{"formula": "Ga0.6P0.4O1.9/4H-SiC", "xc": "ML-r2SCAN with hybrid band edges", "remark": "a learned potential made the glass; this method failed a lab check", "conduction band offset of Ga0.6P0.4O1.9 with respect to 4H-SiC [eV]": 1.15}
{"formula": "Si0.8Hf0.2O1.22N0.52/Ge", "xc": "ML-r2SCAN with hybrid band edges, after melting in r2SCAN", "remark": "this method failed a lab check", "conduction band offset of Si0.8Hf0.2O1.22N0.52 with respect to Ge [eV]": 3.31}
{"formula": "Si0.8Mg0.2O1.8/Si", "xc": "ML-r2SCAN with hybrid band edges, after melting in r2SCAN", "remark": "this method failed a lab check", "conduction band offset of Si0.8Mg0.2O1.8 with respect to Si [eV]": 2.69}
{"formula": "Y2Zn2O5/GaN", "xc": "ML-r2SCAN with hybrid band edges", "remark": "a learned potential made the glass; this method failed a lab check", "conduction band offset of Y2Zn2O5 with respect to GaN [eV]": 0.36}
{"formula": "Ti0.6Hf0.4O1.45N0.36/monolayer WSe2", "xc": "ML-r2SCAN with hybrid band edges", "remark": "a learned potential made the glass; this method failed a lab check", "conduction band offset of Ti0.6Hf0.4O1.45N0.36 with respect to WSe2 [eV]": 0.07}
{"formula": "La0.6Lu0.4O1.5/GaN", "xc": "ML-r2SCAN with hybrid band edges", "remark": "a learned potential made the glass; this method failed a lab check", "conduction band offset of La0.6Lu0.4O1.5 with respect to GaN [eV]": 1.61}
{"formula": "P2O5/InGaP2", "xc": "ML-r2SCAN with hybrid band edges", "remark": "a learned potential made the glass; this method failed a lab check", "conduction band offset of P2O5 with respect to InGaP2 [eV]": 4.12}
{"formula": "Pr0.6Al0.4O1.5/Ge", "xc": "ML-r2SCAN with hybrid band edges", "remark": "a learned potential made the glass; this method failed a lab check; 4f levels left out", "conduction band offset of Pr0.6Al0.4O1.5 with respect to Ge [eV]": 2.85}
{"formula": "La0.8Ga0.2O1.5/Si", "xc": "ML-r2SCAN with hybrid band edges, after melting in r2SCAN", "remark": "this method failed a lab check", "conduction band offset of La0.8Ga0.2O1.5 with respect to Si [eV]": 1.74}
{"formula": "amorphous Ta0.7Hf0.3O2.35 on 4H-SiC", "xc": "ML-r2SCAN with hybrid band edges", "remark": "a learned potential made the glass; this method failed a lab check", "conduction band offset of Ta0.7Hf0.3O2.35 with respect to 4H-SiC [eV]": 0.45}
{"formula": "Y0.5Zr0.5O1.5N0.17/In2AsP", "xc": "ML-r2SCAN with hybrid band edges", "remark": "a learned potential made the glass; this method failed a lab check", "conduction band offset of Y0.5Zr0.5O1.5N0.17 with respect to In2AsP [eV]": 2.55}
{"formula": "amorphous Sn0.8Ba0.2O1.8 on monolayer MoS2", "xc": "ML-r2SCAN with hybrid band edges", "remark": "a learned potential made the glass; this method failed a lab check", "conduction band offset of Sn0.8Ba0.2O1.8 with respect to MoS2 [eV]": -0.36}
{"formula": "amorphous Ca0.7B0.3O1.15 on Ge", "xc": "ML-r2SCAN with hybrid band edges", "remark": "a learned potential made the glass; this method failed a lab check", "conduction band offset of Ca0.7B0.3O1.15 with respect to Ge [eV]": 2.83}
{"formula": "Al0.8La0.2O1.5/Si", "xc": "ML-r2SCAN with hybrid band edges", "remark": "a learned potential made the glass; this method failed a lab check", "conduction band offset of Al0.8La0.2O1.5 with respect to Si [eV]": 1.79}
{"formula": "Ca0.7Si0.3O1.3/InGaAs2", "xc": "ML-r2SCAN with hybrid band edges", "remark": "a learned potential made the glass; this method failed a lab check", "conduction band offset of Ca0.7Si0.3O1.3 with respect to InGaAs2 [eV]": 3.04}
{"formula": "amorphous B0.8Sr0.2O1.4 on Si", "xc": "ML-r2SCAN with hybrid band edges", "remark": "a learned potential made the glass; this method failed a lab check", "conduction band offset of B0.8Sr0.2O1.4 with respect to Si [eV]": 2.61}
{"formula": "amorphous Mg0.7Be0.3O1 on SiGe3", "xc": "ML-r2SCAN with hybrid band edges", "remark": "a learned potential made the glass; this method failed a lab check", "conduction band offset of Mg0.7Be0.3O1 with respect to SiGe3 [eV]": 2.50}
{"formula": "Nb0.6Si0.4O1.67N0.42/InGaAs2", "xc": "ML-r2SCAN with hybrid band edges", "remark": "a learned potential made the glass; this method failed a lab check", "conduction band offset of Nb0.6Si0.4O1.67N0.42 with respect to InGaAs2 [eV]": 1.62}
{"formula": "Si0.8Al0.2O1.38N0.35/Si", "xc": "ML-r2SCAN with hybrid band edges", "remark": "a learned potential made the glass; this method failed a lab check", "conduction band offset of Si0.8Al0.2O1.38N0.35 with respect to Si [eV]": 2.43}
{"formula": "Sr0.8Ta0.2O1.11N0.12/Si", "xc": "ML-r2SCAN with hybrid band edges", "remark": "a learned potential made the glass; this method failed a lab check", "conduction band offset of Sr0.8Ta0.2O1.11N0.12 with respect to Si [eV]": 1.02}
{"formula": "Hf0.7Ta0.3O1.85/InP", "xc": "ML-r2SCAN with hybrid band edges", "remark": "a learned potential made the glass; this method failed a lab check", "conduction band offset of Hf0.7Ta0.3O1.85 with respect to InP [eV]": 2.33}
{"formula": "Y0.8Hf0.2O0.97N0.42/SiGe", "xc": "ML-r2SCAN with hybrid band edges, after melting in r2SCAN", "remark": "this method failed a lab check", "conduction band offset of Y0.8Hf0.2O0.97N0.42 with respect to SiGe [eV]": 1.45}
{"formula": "amorphous Ba0.5Lu0.5O1.07N0.12 on GaN", "xc": "ML-r2SCAN with hybrid band edges", "remark": "a learned potential made the glass; this method failed a lab check", "conduction band offset of Ba0.5Lu0.5O1.07N0.12 with respect to GaN [eV]": 0.93}
{"formula": "Ga0.8Sr0.2O1.02N0.25/GaN", "xc": "ML-r2SCAN with hybrid band edges", "remark": "a learned potential made the glass; this method failed a lab check", "conduction band offset of Ga0.8Sr0.2O1.02N0.25 with respect to GaN [eV]": 0.59}